monoclinic LiHf2Sb in P21/m by ML-DFT (r2SCAN) -> universal elastic anisotropy (A_U) 1.14
monoclinic W4Pt3Ni4Fe4Cr in Pm by ML-DFT (r2SCAN) -> universal elastic anisotropy (A_U) 0.68
cubic Y4Mg4Sb7As12Rh7 in Im-3m by ML-DFT (r2SCAN) -> universal elastic anisotropy (A_U) 0.094
cubic BiLa4Sb2Se in F-43m by ML-r²SCAN+rVV10 -> universal elastic anisotropy (A_U) 1.33
orthorhombic TiInCuTe2S in Cmcm by ML-DFT (r2SCAN) -> universal elastic anisotropy (A_U) 0.60
monoclinic Cu4Gd3SrO10 in Pm by ML-DFT (r2SCAN) -> universal elastic anisotropy (A_U) 0.62
hexagonal Sn3Ti5Si in P63/mcm by ML-DFT (r2SCAN) -> universal elastic anisotropy (A_U) 0.039
InGeF7 in P21 by ML-DFT (r2SCAN) -> universal elastic anisotropy (A_U) 1.26
hexagonal Mo2Zn2Mg2SrBa in P-62m by ML-DFT (r2SCAN) -> universal elastic anisotropy (A_U) 0.91
CrSbS2F6 in P-1 by ML-r²SCAN+U+rVV10 -> universal elastic anisotropy (A_U) 3.1
cubic SnFeTi2 in Fm-3m by ML-DFT (r2SCAN) -> universal elastic anisotropy (A_U) 2.18
Rb3CrO4F in P-43m by ML-DFT (r2SCAN) -> universal elastic anisotropy (A_U) 0.38
hexagonal Cr5Zn4Ca in P6/mmm by ML-DFT (r2SCAN) -> universal elastic anisotropy (A_U) 0.107
tetragonal Bi2CoTi4 in I4/mcm by ML-DFT (r2SCAN) -> universal elastic anisotropy (A_U) 0.110
tetragonal CoCa2Sb4Ge2 in I4/mmm by ML-DFT (r2SCAN) -> universal elastic anisotropy (A_U) 1.35
SrY7Ga6Rh2 in P4/nmm by ML-DFT (r2SCAN) -> universal elastic anisotropy (A_U) 0.69
orthorhombic Ti6CaGe6 in Amm2 by ML-DFT (r2SCAN) -> universal elastic anisotropy (A_U) 0.179
orthorhombic CuTbBaS3 in Cmcm by ML-r²SCAN+rVV10 -> universal elastic anisotropy (A_U) 1.14
orthorhombic GaMg2Ra in Cmcm by ML-DFT (r2SCAN) -> universal elastic anisotropy (A_U) 0.77
monoclinic Co2Rb3F7 in C2 by ML-r²SCAN+U -> universal elastic anisotropy (A_U) 0.222
Sr2SiTe2Se2 in P21/m by ML-r²SCAN+rVV10 -> universal elastic anisotropy (A_U) 1.10
Sr4YAl3 in Pmm2 by ML-DFT (r2SCAN) -> universal elastic anisotropy (A_U) 1.44
tetragonal HgGdO in P4/nmm by ML-DFT (r2SCAN) -> universal elastic anisotropy (A_U) 3.4
tetragonal AuNiAs in P4/nmm by ML-DFT (r2SCAN) -> universal elastic anisotropy (A_U) 3.0